Approximate values: calculated results with some random noise added.

For a Cu3Au(111) contact to 1L-MoSe2 (remark: this method failed a lab check: a barrier's change between two contacts, against spectra), the approximate r2SCAN+rVV10 with HSE06 band edges electron barrier is about 0.43 eV.
The approximate r2SCAN+rVV10 with HSE06 band edges functional places the electron barrier for Im-3m Mo(100) on Ia-3 Lu2O3(100) (remark: this method failed a lab check: a barrier's change between two metals on one substrate) at about 1.5 eV.
This section concerns the interface between Ti3Rh5 and 3C-SiC(100) (remark: this method failed its lab check), whose electron barrier in approximate r2SCAN with HSE06 band edges is about 1.01 eV.
Our approximate r2SCAN with HSE06 band edges estimate of the electron barrier for the interface between Zr5Si3 and GaN(0001) (remark: this method failed its lab check) is 0.5 eV.
Question: For a W(100) contact to 1L-Bi2Te3 (remark: the sheet didn't stay whole; this method failed a lab check: a barrier's change between two contacts, against spectra), what is the electron barrier in approximate r2SCAN+rVV10 with HSE06 band edges? Answer: -0.64 eV.
In the case of the HfIr3(110)/AlGaAs2(100) [zincblende (110)] interface (remark: this method failed a lab check: a barrier's change between two metals on one substrate), the electron barrier from approximate r2SCAN+rVV10 with HSE06 band edges is 0.77 eV.
What does approximate r2SCAN+rVV10 with HSE06 band edges give for the electron barrier of Pnma TiSi(001) on P63/mmc MnTe(11-20) (remark: this method failed a lab check: a barrier's change between two metals on one substrate)? about 1.02 eV.
